Formula; Symmetry; System; Functional; Remark; Result
monoclinic Ra2OsTeO6; C2/m; -; ML-r²SCAN+U; -; B0 99 GPa
largely disordered Zr3Ni on amorphous HfO2; -; -; ML-r2SCAN; "a learned potential made the glass; this method failed a lab check"; effective work function of the metal on the dielectric 3.56 eV
amorphous La61Si25Al14 oxide; -; -; ML-HSE06; a learned potential made the glass; predicted Eg including tail states 5.38 eV
monoclinic SbPt2Te3 (3 1 -2) surface; C2/m; -; ML-r2SCAN; -; work function 4.70 eV
Li3AlS2; P-3m1; neutral Al vacancy, Al-rich; ML-r2SCAN; -; defect formation enthalpy ΔHf 0.30 eV
amorphous Nb83Si17 oxide; -; -; ML-r²SCAN+rVV10; a learned potential made the glass; tensile modulus 62 GPa
Na (110) in contact with MgO (110); -; -; ML-r²SCAN+rVV10 with HSE06 band edges; -; Ec − EF at the interface 2.39 eV
orthorhombic TaFe6Al5 (1 1 2) surface; Cmmm; -; ML-r2SCAN; -; γ_surf 2.05 J/m²
tetragonal ZnInAl2As3Te; I-4; -; ML-r²SCAN+rVV10; -; modulus of rigidity 34.1 GPa
hexagonal Ti6CoTe2; P-62m; -; ML-r2SCAN; -; E_form -0.45 eV atom⁻¹
tetragonal MnGa2F8; I-42m; -; ML-r²SCAN+U; -; B0 94 GPa
tetragonal CsSi6Sn3H15; P-4; -; ML-GW (G0W0 from r²SCAN); -; predicted bandgap 3.66 eV
amorphous Hf62Al29La9 oxide; -; -; ML-r2SCAN; a learned potential made the glass; total dielectric constant (electronic + ionic) 17.0
tetragonal Ag2GaAlSe4; I-4; substitutional boron on the aluminum site (B_{Al}); ML-HSE06; further charges may be stable; (0/1+) thermodynamic transition level above the valence band edge 0.01 eV
CuMg4O5; P4122; -; ML-r²SCAN+U; -; E_form -2.58 eV atom⁻¹
crystalline MoCuN2 on amorphous Al2O3; -; -; ML-r2SCAN; a learned potential made the glass; rigid work of separation 1.34 J/m²
PbHfO3/Sr0.5Pb0.5SnO3 on Ba0.5Pb0.5SnO3(001); -; -; an ML model of a dielectric-dependent hybrid + SOC; this method failed a lab check; valence band offset of PbHfO3 with respect to Sr0.5Pb0.5SnO3 0.43 eV
Mo2C/β-Ga2O3 (100) Schottky junction; -; -; ML-r2SCAN; -; interface energy per unit area 2.13 J/m²
La0.76Si0.16Al0.08O1.13N0.3 glass; -; -; ML-r²SCAN+rVV10; a learned potential made the glass; density (d) 5.72 g cm⁻³
trigonal silver(I) hexafluoroantimonate; P-31c; -; ML-r²SCAN+U and HSE06; -; static k value 4.61
rhombohedral Sc3CrO6; R-3; -; ML-r²SCAN+U; -; B0 192 GPa
Ca3V5O12; R3; -; ML-r²SCAN+U; -; modulus of rigidity 62 GPa
Pt3Sn (111)/ML arsenene junction; -; -; ML-r²SCAN+rVV10 with HSE06 band edges; this method failed a lab check; Ec − EF at the interface 0.74 eV
a-SiO2 with a Re metal gate; -; -; ML-r2SCAN; "a learned potential made the glass; this method failed a lab check"; effective work function of the metal on the dielectric 4.29 eV
cubic ZrO2 (111) with a trigonal BaMg2Sb2 (0001) overlayer; -; -; ML-r²SCAN+rVV10 with HSE06 band edges; -; valence band offset of BaMg2Sb2 with respect to ZrO2 4.03 eV
monoclinic NbVTc2H8Pd4N4; Pm; -; ML-HSE06; -; predicted bandgap 0.00 eV
(Ta2O5)0.942(ZrO2)0.058 glass; -; -; ML-r²SCAN with HSE06's shift; "a learned potential made the glass; this method failed a lab check"; predicted Tauc gap energy ET 4.66 eV
monoclinic TlFeS4 (0 1 0) surface; P2_1/c; -; ML-r2SCAN; -; E_vac − E_VBM 4.70 eV
rhombohedral Y6WO12 (10-11) with a tetragonal Th2N2Te (102) overlayer; -; -; ML-r²SCAN+rVV10 with HSE06 band edges; -; valence band offset of Th2N2Te with respect to Y6WO12 3.26 eV
ScAs/GaN (10-10) Schottky junction; -; -; ML-r²SCAN with HSE06 band edges; this method failed a lab check; Ec − EF at the interface 1.00 eV
NaYHfZrN4; Cm; (021) surface; an ML model of the study of adsorption in HSE06 (starting from r²SCAN's structures); -; energy of hydrogen adsorption with the Heyd–Scuseria–Ernzerhof (HSE06) functional -0.34 eV
Si0.79Na0.17Sr0.04O1.304N0.267 glass; -; -; ML-r²SCAN+rVV10; a learned potential made the glass; E_form -2.56 eV atom⁻¹